About these data: all values are estimated by a machine-learned model of the named method and are neither calculated nor measured. Some random noise has been added.

The association energy (energy released on pairing) for neutral defects that ML-predicted HSE assigns to an Al interstitial defect complexed with Fe on the Ge site in zinc-blende Si0.5Ge0.5 (ordered mixed crystal) is 2.78 eV.
For the binding energy (positive if they attract) (between neutral defects) of the B_{i}-Pd_{i} associate in α-Ge, ML-predicted HSE yields 1.7 eV.
The Eb (> 0 is attractive) for neutral defects obtained with ML-predicted HSE for F_Ge-Nb_i in zinc blende Si0.5Ge0.5 (long-range-ordered alloy) is 2.6 eV.
Based on ML-predicted HSE, the stepwise interstitial binding energy for the complex formed when interstitial H joins the vacancy-dopant cluster Al4V in elemental silicon-I (remark: all defects neutral) is estimated at 1.7 eV.
Property: association energy (positive = bound) for neutral pair from neutral constituents; system: an iron–fluorine defect pair (Fe_Ge–F_Ge) in α-germanium; ML-predicted HSE value: about 1.6 eV.
The ML-predicted HSE data give the binding energy (positive if they attract) (between neutral defects) for the Hf(Ge)–Mn(Ge) complex in diamond-cubic Ge (Fd3̄m, No. 227) as 1.35 eV.
Property: capture energy (drop in energy on adding one neutral interstitial to the neutral cluster); system: the complex formed when F at an interstitial site joins the dopant-decorated vacancy Te4V in germanium; ML-predicted HSE value: about 1.32 eV.
The ML-predicted HSE functional places the E$_{bind}$ (neutral defects, positive means attraction) for B on Ge's site next to interstitial Ag in zinc-blende SiGe (F-43m, an ordered alloy) at 0.9 eV.
For the dopant-decorated vacancy In2V in diamond-cubic Ge (Fd-3m) after capturing an extra W atom between lattice sites, the ML-predicted HSE interstitial detachment energy (cost of moving the added interstitial far from the cluster, all species neutral) is 2.3 eV.
For the binding energy for neutral defects (positive if bound) of an Al$_{i}$-Cu$_{Ge}$ pair in diamond-cubic Ge, ML-predicted HSE yields about 2.43 eV.
For the Li_i defect trapped by a vacancy with two As on neighbouring lattice sites in Ge (germanium) (remark: all defects neutral), the binding energy of the added interstitial at the ML-predicted HSE level of theory is 2.3 eV.
Entry for fluorine in an interstitial position complexed with cadmium substituting for silicon (F_i–Cd_Si) in zinc-blende Si0.5Ge0.5 (an ordered alloy): ML-predicted HSE binding energy (neutral pair from neutral constituents, positive = bound) = 0.73 eV.
Question: For the Taᵢ-F_Si associate in zincblende Si₀.₅Ge₀.₅ (F4̄3m, long-range-ordered alloy), what is the E_bind for neutral defects (positive means attraction) in ML-predicted HSE? Answer: about 2.6 eV.
The binding energy (neutral defects, positive means attraction) obtained with ML-predicted HSE for a vacancy–Pd defect pair (Vac_Si–Pd_i) in zincblende GeSi (F-43m, ordered alloy phase) is about 3.16 eV.
